Estimates, from a fitted model

ML-estimated band gap [electron volts]
Tl4SnO3 1.39
KZr2Se6 1.16
BaSn₀.₀₅HgGe₀.₉₅Se₄ (Ama2, No. 40) 2.43
Zn₀.₉Fe₀.₁S 3.02
CsS₃ZnAs (P2₁/c, No. 14) 2.70
Co₃NaCs₂F₁₂ 2.67
CdTe₀.₂S₀.₈ 1.86
VHfLaO₆ 3.24
Pd₃IrLa₂S₈ 1.04
Br₀.₂₆Cl₀.₇₄K (Fm3̄m, No. 225) 7.73
Ir₆Ga₃₂S₂₁ 1.92
In₂S₀.₀₉Se₂.₉₁ 1.72
MgPr₂SrO₅ 4.88
Cs₂OsF₆ (cesium hexafluoroosmate(IV)) (P3̄m1, No. 164) 2.03
ZnCd₂BaTe₄ 1.72
Mn₀.₄Pb₀.₆Se 0.81
Ga₀.₉Cd₀.₁Sb 0.65
W₂SBr₂ 1.74
TiCs₈O₆ (R3̄, No. 148) 2.70
Ba₀.₃Sr₀.₇LaCuSe₃ 2.02
La₀.₅₇Y₀.₄₃H₃ 2.22
Nd0.4Y0.6H3 (Fm-3m) 2.40
HfBa₃Se₇ (Imm2, No. 44) 1.68
Ga₁.₂₉As₀.₇₁Te₀.₁₅ 0.90
CsH2SeAsO3 3.46
MgSnSr₀.₉Pr₀.₁ (F4̄3m, No. 216) 0.26
Al1.8Ga0.2HgSe4 2.41
SmRb₃As₂S₈ (C2/c, No. 15) 2.25
Sm₂SeO₆ 4.53
MoSeBr 1.09
Si₀.₉Zn₀.₁ 0.95
In₀.₁₂Ga₀.₈₈NO₀.₀₅₂ 2.85